Estimates, from a fitted model

ML-estimated bulk modulus [GPa]
ruthenium trioxide (RuO3) = 90
Co6NdGe6 = 160
zinc metagermanate (ZnGeO3) = 200
Ru2RbBr7 = 13
YCO3F = 110
Cd0.92Ga0.08 = 49
H4Pb3O5 = 22
Fe2NbTaO8 = 200
Y3AlO6 = 160
CeGe2.6Pd1.4 = 100
Zn1.92Hf0.0936Si0.9464O4 = 130
Bi9Rh4Ca9 = 49
Ti3Ta2Ca5O16 = 160
MnFe = 140
Ca2MnClO6 = 70
BaPd0.28Pt0.72O3 = 90
Na0.2Co0.8O = 150
SrYbSi4N4.2Sb2.8 = 90
SP2 = 12
InNaS4O8 = 26
FeMnSeO = 65
ScYb2 = 24
Nb3TiMg = 110
Fe1.94Ga0.06P = 180